Calculated results with some random noise added

approximate hybrid DFT (HSE06) run on 2H-WS2 (space group P63/mmc), Re on W's site (remark: the donor level of Re_W is probably too deep) finished: (0/-) CTL below the CBM = -0.09 eV
approximate hybrid DFT (HSE06) run on cubic Y2O3 (space group Ia-3), Ge on Y's site next to a vacancy of O finished: (2-/3-) CTL below the CBM = 0.69 eV
approximate hybrid DFT (HSE06) run on HfZrO4 (HZO) (space group Pc), (Si_Hf–V_Hf) defect complex, an ordered alloy (remark: the host may rearrange around Si_Hf–v_Hf(-1); Si_Hf–v_Hf(-4) may not be converged) finished: (-/4-) CTL below the CBM = 3.64 eV
approximate hybrid DFT (HSE06) run on wurtzite AlN (space group P63mc), Ga on Al's site next to Y on Al's site (remark: at or just beyond a band edge in HSE06) finished: (0/-) CTL below the CBM = 0.34 eV